Output of a DFT surrogate for known or invented materials (not simulated directly):

Crystal, Space group, Method, Result
Zn3RuLa2, "Fmmm, No. 69", ML-r²SCAN, λ × ρ_0 17 ×10⁻¹⁶ Ω m²
Sc5CuSe8, "F-43m, No. 216", ML-r2SCAN+rVV10, average sound velocity 2.5 km s⁻¹
Cs3ICl2, "P-3m1, No. 164", ML-HSE06, predicted lowest direct bandgap 5.0 eV
Cr6As2OSe3, C2/m, ML-r²SCAN, ε_1 at 633 nm 5
Sr2KIO6, "R-3, No. 148", ML-r²SCAN, effective mass of holes in the c direction 6 m_0
Al2Rb2Si3O10, "Fdd2, No. 43", ML-r²SCAN, Fröhlich coupling constant α for holes 16
NbMg2LaN4, "Pmn2_1, No. 31", ML-r2SCAN + spin-orbit coupling, SOC-induced conduction-band spin splitting 0 meV
Cu2MgCaGe2, "P-6m2, No. 187", ML-r²SCAN, transverse speed of sound 3.0 km s⁻¹